Estimates, from a fitted model

At room temperature the ML-estimated room-temperature thermal conductivity of N₃Ru is approximately 2.06 W/(m K). At room temperature the ML-estimated room-temperature thermal conductivity of Ba3Mn0.4Co0.6Ru2O9 is approximately 1.84 W/(m K). At room temperature the ML-estimated room-temperature thermal conductivity of Al₀.₁₁Y₀.₈₉N is approximately 6.5 W/(m K). At room temperature the ML-estimated room-temperature thermal conductivity of MnS₂Tl₂ is approximately 0.67 W/(m K). At room temperature the ML-estimated room-temperature thermal conductivity of BaPbO₂ is approximately 2.17 W/(m K). At room temperature the ML-estimated room-temperature thermal conductivity of La₂ZnS₄ is approximately 1.52 W/(m K).